Estimates for ideal, clean interfaces

ML-estimated r2SCAN+rVV10 gives P4/mmm TiAl(001) on Cmcm CrB(111) an interfacial work of separation of 4.92 J/m2. ML-estimated r2SCAN+rVV10 predicts that the rhombohedral NaYS2(0001)/orthorhombic Rb2P3(111) interface has an interfacial work of separation of 0.52 J/m2. ML-estimated r2SCAN+rVV10 predicts that I4/mcm KInTe2(110) on P63/mmc SrCuAs(10-12) has an interfacial work of separation of 0.96 J/m2. ML-estimated r2SCAN+rVV10 gives the cubic V3Sb(110)/CsCl-type YAg(110) interface an interfacial work of separation of 3.26 J/m2.